Surrogate-model predictions for real and hypothetical materials (not calculations).

Y impurity in Rh at T = 700 K; ML-DFT (r2SCAN); Gibbs free energy of grain boundary segregation -1.18 eV